Pr2NiH4 (space group C2/c) | ML-DFT-r2SCAN | static dielectric constant 21.5
YSe(100)/PbSe(111) | ML-r2SCAN+rVV10 with HSE06 band edges (remark: this method failed a lab check) | n-type Schottky barrier -0.64 eV
Co2YSb2 (space group P4/nmm) | ML-r2SCAN, quasi-harmonic to first order | α_V/3 at 300 K (r2SCAN) 13.0 10⁻⁶/K
Rh(P) alloy at 600 K | ML-DFT-r2SCAN | Gibbs energy of GB segregation -1.48 eV
SnSrS3 (space group Cmcm), at 300 K | ML-DFT-r2SCAN | lattice thermal conductivity κ_pure of isotopically pure material 3.5 W/m·K
Mn4TaZr (space group F-43m) | ML-DFT-r2SCAN | B_0 96 GPa
largely disordered Be3Pt on amorphous ZrO2 with 2 O/nm² between them | ML-DFT-r2SCAN (remark: a learned potential made the glass; this method failed a lab check) | eWF 3.77 eV
Ca2Ga6Al (space group P-3m1) | ML-r2SCAN, quasi-harmonic to first order | α_V/3 at 300 K (r2SCAN) 18.9 10⁻⁶/K
Nb4TaPa3O20 (space group Pmm2) | an ML model of an optimally tuned hybrid with spin-orbit coupling | estimated band gap 3.94 eV
TeS5 (space group C2), V(S) defect, in the growth that favours it most | ML-r2SCAN+rVV10 with HSE06 band edges (remark: further charges may be stable) | formation energy with the Fermi level at midgap 0.75 eV
MnTc2Se5 (space group I-43m) | ML-r2SCAN+rVV10 | estimated band gap 0.42 eV
bilayer of AlSiSe3 | ML-r2SCAN+rVV10 (remark: this method failed a lab check) | energy per unit area required to separate the layers 0.246 J/m²
calcium monoaluminate (space group Pna21) | ML-DFT-r2SCAN | CBM effective mass 0.45 m_e
Sc4NiCaO8 (space group R3m), scandium vacancy hopping, ion charge: 1, path: the easiest | ML-r2SCAN+U on a learned potential's paths | E_mig 1.57 eV
Ge-Sb-Te glass (45 at.% Sb and 10 at.% Te, balance Ge) | ML-DFT-r2SCAN (remark: a learned potential made the glass) | dielectric constant κ (static) 33.3
Pd9Sc2Sb (space group P4/mmm) | ML-DFT-r2SCAN | estimated band gap 0.00 eV